Within ML-r2SCAN+rVV10, IrScS3 [P-1, no. 2] is found to have a longitudinal sound speed of 5.06 km/s. V4ZnN2As [Cmmm] was studied in ML-r²SCAN, where its longitudinal sound speed equals 6.66 km/s. NbTaSc2C4 [P2/m, no. 10] was studied in ML-r²SCAN, where its longitudinal sound speed equals 8.20 km/s. Within ML-r²SCAN, Mg6Nb10Sb [P-31m, no. 162] is found to have a longitudinal sound speed of 5.28 km/s. Hf3Ba4O10 [I-4m2, no. 119] was studied in ML-r²SCAN, where its longitudinal sound speed equals 5.55 km/s. CuRuSr [C2/m, no. 12] was studied in ML-r²SCAN, where its longitudinal sound speed equals 3.96 km/s. Within ML-r²SCAN, AgRhHf4 [P4/mmm, no. 123] is found to have a longitudinal sound speed of 4.04 km/s. SnHgLi2Te2S2 [Pnma, no. 62] was studied in ML-r2SCAN+rVV10, where its longitudinal sound speed equals 3.00 km/s. Within ML-r²SCAN, Cu2CoYBaTe6 [Cm, no. 8] is found to have a longitudinal sound speed of 3.12 km/s. PtRhAu6 [Pm-3, no. 200] was studied in ML-r²SCAN, where its longitudinal sound speed equals 3.44 km/s. Within ML-r²SCAN, Be2BO3F [R-3c, no. 167] is found to have a longitudinal sound speed of 9.14 km/s. Within ML-r²SCAN, Sn12Ag35In15Mn3Ba [Pm, no. 6] is found to have a longitudinal sound speed of 3.43 km/s.